Surrogate-model predictions

{"compound": "α-alumina", "space_group": "R-3c, #167", "system": "nitrogen-on-oxygen substitution complexed with a silver-on-aluminum substitution", "method": "ML-predicted HSE", "remark": "shallow levels aren't counted", "(-/2-) level relative to the valence band maximum [eV]": 2.84}
{"compound": "monoclinic gallium oxide", "system": "lithium-on-gallium substitution complexed with a lanthanum-on-gallium substitution", "method": "surrogate HSE", "remark": "shallow levels aren't counted", "(+/0) level relative to the valence band maximum [eV]": 1.17}
{"compound": "HfO2", "space_group": "Pca21", "system": "In on Hf's site next to N on O's site", "method": "surrogate HSE", "remark": "shallow levels aren't counted", "(+/0) level relative to the valence band maximum [eV]": 2}
{"compound": "HZO", "space_group": "Pc, #7", "system": "indium-on-zirconium substitution complexed with a silver-on-hafnium substitution, ordered alloy structure", "method": "estimated HSE", "remark": "shallow levels aren't counted", "(+/0) level relative to the valence band maximum [eV]": 0.48}
{"compound": "boron nitride", "space_group": "F-43m, #216", "system": "nitrogen vacancy complexed with a zirconium-on-boron substitution", "method": "ML-HSE", "remark": "shallow levels aren't counted", "acceptor ionization energy (0/-) [eV]": 4.47}
{"compound": "monoclinic ZrO2", "space_group": "P21/c", "system": "B on Zr's site next to interstitial Li", "method": "ML-predicted HSE", "remark": "shallow levels aren't counted", "(+/0) level relative to the valence band maximum [eV]": 0.84}
{"compound": "4H-silicon carbide", "system": "lithium interstitial complexed with a beryllium-on-carbon substitution", "method": "surrogate HSE", "remark": "shallow levels aren't counted", "acceptor ionization energy (0/-) [eV]": 1.02}
{"compound": "anatase titanium dioxide", "space_group": "I41/amd, #141", "system": "zinc-on-titanium substitution complexed with a carbon-on-oxygen substitution", "method": "ML-estimated HSE", "remark": "shallow levels aren't counted", "(2+/-) level relative to the valence band maximum [eV]": 3.51}
{"compound": "low quartz (silica)", "system": "potassium interstitial complexed with a fluorine-on-oxygen substitution", "method": "ML-estimated HSE", "remark": "shallow levels aren't counted", "(0/2-) level relative to the valence band maximum [eV]": 7.47}
{"compound": "w-aluminum nitride", "system": "titanium-on-aluminum substitution complexed with an arsenic-on-nitrogen substitution", "method": "surrogate HSE", "remark": "shallow levels aren't counted", "acceptor ionization energy (0/-) [eV]": 4.76}
{"compound": "diamond cubic silicon", "system": "iron interstitial complexed with a substitutional tin dopant", "method": "ML-estimated HSE", "remark": "shallow levels aren't counted", "(+/0) level relative to the valence band maximum [eV]": 0.79}